These calculated values have been blurred a little, so none is exact.

In the approximate DFT-HSE06 description of the Ga_Hf–Al_Hf pair in HfZrO4 (HZO) (Pc, compositionally ordered alloy) (remark: some electrons of Al_Hf–Ga_Hf(-4) may be the host's own; Al_Hf–Ga_Hf(-4) may not be converged), the metastable transition level below conduction band (-3/-4) is about 0.48 eV.
Turning to the Va_O–Ga_Zn pair in InGaZnO4 (IGZO) (P2/m, compositionally ordered alloy), the approximate DFT-HSE06 binding energy (positive if they attract) (Fermi level at the conduction band's bottom) amounts to about -0.22 eV.
Going by approximate DFT-HSE06, the transition level above valence band (+6/+4) for the Hf_Zr–C_O pair in monoclinic zirconia (remark: C_O–Hf_Zr(+6) may not be converged) should be about 2.6 eV.
With the approximate r2SCAN+rVV10 functional, the work of separation for cubic Fe (110) grown on tetragonal NbP (001) works out to about 4.42 J/m².
According to approximate DFT-HSE06, the binding energy (positive if they attract) (Zn_Cu(0) + H_i(-1) → Zn_Cu–H_i(-1)) for Zn on Cu's site next to interstitial H in Cu2O (Pn-3m) (remark: the host may rearrange around H_i(-1)) equals about 0.5 eV.
Estimated binding energy (positive if they attract) (between neutral defects) for the Na_Sr–Al_Ti pair in tetragonal strontium titanate (remark: sensitive to the host's soft mode; the perfect host can distort, which the reference lacks; the host may rearrange around Al_Ti–Na_Sr(0)) (approximate DFT-HSE06): 0.07 eV.
The predicted binding energy (positive if they attract) (Fermi level at the valence band's top) for Se on Si's site next to interstitial O in diamond cubic Si (Fd-3m), using approximate DFT-HSE06, is about 0.2 eV.
Modelling the Va_N–B_Si pair in Si2N2O (disilicon dinitride oxide) (Cmc21) (remark: B_Si–v_N(+2) can rearrange into a lower defect; B_Si–v_N can rearrange into a lower defect) with approximate DFT-HSE06, one finds that the transition level above valence band (+2/0) is 0.76 eV.
The approximate DFT-r2SCAN value of the lowest energy found relative to the nearest pair (charge +1, 3.6 Å apart) for N on O's site next to a vacancy of O in monoclinic ZrO2 (P21/c) is about 0.42 eV.
Within the approximate DFT-r2SCAN approximation, the upper bound on the migration barrier (in all three dimensions) for Ge migration by the vacancy mechanism in AlN (P63mc, wurtzite, on Al's site, paired with a vacancy of Al, charge -2) takes the value 3.52 eV.
What does approximate DFT-r2SCAN give for the top of the highest hop in which the guest moves of vacancy-assisted diffusion of substitutional Ti on Mg sites in MgO (magnesium oxide) (Fm-3m, rock-salt, neutral charge state)? about 3.2 eV.
What does approximate DFT-HSE06 give for the metastable transition level above valence band (+2/+1) of the In_Cd–Cl_Te pair in zinc-blende cadmium telluride (F-43m)? 0.99 eV.
Note that the approximate r2SCAN+rVV10 with HSE06 band edges hole barrier from the lower sheet into the upper for a MoS2/HfSe2 heterobilayer (remark: this method failed a lab check: barrier for holes) is about 0.61 eV.
For reference, the approximate DFT-r2SCAN energy relative to the main interface site (in place of Si, in the second atomic layer of Si) for Te_Ge or Te_Si at the Si0.75Ge0.25/Si(110) interface (sheet concentration of 1.19×10¹⁴ atoms/cm²) (remark: the alloy is an ordered stand-in) is 0.05 eV.
